{"formula": "a-HfSiO4 with a Mo3Ru metal gate", "xc": "ML-r²SCAN", "remark": "a learned potential made the glass", "unrelaxed work of separation [J/m²]": 1.7}
{"formula": "a-ZrO2 with an AuV metal gate, with 4.5 interfacial O atoms per nm²", "xc": "ML-r²SCAN", "remark": "a learned potential made the glass", "unrelaxed work of separation [J/m²]": 3.0}
{"formula": "a-ZrO2 with a crystalline Zn3Ru metal gate, with 7 interfacial O atoms per nm²", "xc": "ML-r²SCAN", "remark": "a learned potential made the glass", "unrelaxed work of separation [J/m²]": 3.0}
{"formula": "a-ZrO2 with a Ga3Cu metal gate", "xc": "ML-r²SCAN", "remark": "a learned potential made the glass", "unrelaxed work of separation [J/m²]": 0.7}
{"formula": "a-HfO2 with a largely disordered SrW metal gate", "xc": "ML-r²SCAN", "remark": "a learned potential made the glass", "unrelaxed work of separation [J/m²]": 3.1}
{"formula": "Ru3Ti on amorphous Al2O3 with 7 O/nm² between them", "xc": "ML-r²SCAN", "remark": "a learned potential made the glass", "unrelaxed work of separation [J/m²]": 2.5}
{"formula": "a-SiO2 with an Au3W metal gate", "xc": "ML-r²SCAN", "remark": "a learned potential made the glass", "unrelaxed work of separation [J/m²]": 0.1}
{"formula": "a-HfSiO4 with a crystalline Co metal gate, with 4.5 interfacial O atoms per nm²", "xc": "ML-r²SCAN", "remark": "a learned potential made the glass", "unrelaxed work of separation [J/m²]": 1.3}